Rough figures, taken from calculations and perturbed at random.

The approximate HSE06 binding energy (positive if they attract) (between neutral defects) for the In_Zn–N_Se complex in zinc selenide is about 3.14 eV.
The approximate HSE06 prediction for the binding energy (positive if they attract) (between neutral defects) of P on N's site next to interstitial F in wurtzite GaN (P63mc) (remark: F_i can rearrange into a lower defect) is about 0.31 eV.
Going by approximate HSE06, the binding energy (positive if they attract) (between neutral defects) for C on Ga's site next to Sc on Ga's site in wurtzite GaN (P63mc) should be about 0.6 eV.
For the Si_Zr–Sr_Zr complex in monoclinic zirconia (remark: the host may rearrange around Si_Zr–Sr_Zr(0); the host may rearrange around Sr_Zr(0)), the binding energy (positive if they attract) (between neutral defects) expected from approximate HSE06 is 1.6 eV.
With approximate HSE06, the binding energy (positive if they attract) (between neutral defects) for Na on Cd's site next to interstitial H in zinc-blende CdTe (F-43m) is 1.75 eV.
